Estimated by a model fitted to DFT

## ε-GaSe (0001)/GdNbO₄ (110) interface
ML-r²SCAN+rVV10 results
ideal work of separation (W_sep): 0.35 J/m^2